This document contains no calculations or measurements, only machine-learned estimates of what each named method would give. Some random noise has been added.

Entry for MoN(10-11) (δ-MoN structure) covered first with 5.8 atoms/nm² of S and then with Rh(001) (remark: this method has passed no lab check, and failed one on pairs that react): ML-r2SCAN+rVV10 interfacial work of separation (both surfaces relaxed, impurity retained by the one that binds it more strongly) = about 2.1 J/m².
Within ML-r2SCAN, the separation energy per unit area (after relaxation, impurity kept on the side that minimizes the energy) for the Al(111)/HfO2(101) (tetragonal zirconia structure) interface after the addition of N at an areal density of 8.9 nm^-2 (remark: not checked against measurements) comes to 2.47 J/m².
Based on ML-r2SCAN+rVV10, the film-substrate work of separation (including relaxation, with the impurity remaining on the surface where it is more stable) for Ir(111) in contact with TiN(110) (rock salt structure) across an interface containing 1.3e15 H atoms per square centimetre (remark: this method has passed no lab check, and failed one on pairs that react) is estimated at 1.83 J/m2.
The ML-r2SCAN functional places the work of separation (relaxed separated slabs minus the joined interface, per unit area, with the impurity on its preferred side) for a layer of Cu(111) on a substrate of baddeleyite-type HfO2(-111) with 0.56 ML of Mg sandwiched between them (remark: not checked against measurements) at 1.28 J/m².
For the work of separation (relaxed, with the impurity staying on whichever surface gives the lower energy) of Zn(0001)/Ti-ended 211 MAX-type Ti2AlC(0001) with 8.9 Mn atoms per square nanometre between film and substrate (remark: this method has passed no lab check, and failed one on pairs that react), ML-r2SCAN+rVV10 yields 4.0 J/m².
For Sb(0001)/Sr-ended SrMoO3(001) (cubic perovskite structure) with 12.0 H atoms per square nanometre between film and substrate (remark: not checked against measurements), ML-r2SCAN gives the impurity-modified work of separation as 0.0 J/m².
For Ag(111) on B-ended aluminium diboride-type TiB2(0001) with S impurities at 1.1e15 cm⁻² trapped beneath the film (remark: not checked against measurements), ML-r2SCAN gives the relaxed separation work (lower of the values for leaving the impurity on the film or on the substrate) as 0.3 J/m2.
Turning to the Re(0001)/monoclinic tungsten trioxide-type WO3(010) interface after the addition of an amount of O equivalent to 1/2 ML (remark: this method failed a lab check: a work of adhesion's change between two substrates), the ML-r2SCAN+rVV10 interfacial work of separation amounts to about 0.76 J/m2.
For the relaxed separation energy per unit area for Ag(001)/MgF2(110) (rutile structure) with 10.1 H atoms per square nanometre between film and substrate (remark: not checked against measurements), the ML-r2SCAN value is 0.2 J/m².
